Properties predicted by machine learning (not simulated directly).

According to ML-r²SCAN+rVV10, amorphous Si62Co32K6 oxide (remark: a learned potential made the glass) has a density of 2.82 g/cm³.
At the ML-r²SCAN+rVV10 with HSE06 band edges level, Pnma BaCO3(101) on Fm-3m Ar(111) shows a valence offset (film less substrate) of 4.65 eV.
At the ML-r²SCAN and r²SCAN+rVV10 level, orthorhombic RbCuCdSe$_2$ in Cmme shows a static dielectric constant of 9.3.
At the ML-DFT-r2SCAN level, a (001)-oriented surface of orthorhombic CaIrSe$_3$ in Pnma shows a surface energy of 0.54 J/m².
At the ML-DFT-r2SCAN level, cubic Ca$_6$TiO$_8$ in Fm$\bar{3}$m shows a bulk modulus of 114 GPa.
At the ML-DFT-r2SCAN level, tetragonal Cs$_2$PbTi in P$\bar{4}$2c (temperature: 300) shows a mean lattice thermal conductivity with one isotope of each element at 300 K by the Boltzmann equation in r2SCAN of 0.39 W/(m K).
At the ML-DFT-r2SCAN level, monoclinic Na$_2$NiTiO$_4$ in P2/m shows a mean electron effective mass of 1.83 electron masses.
At the ML-DFT-r2SCAN level, rocksalt EuO shows an estimated band gap of 0.00 eV.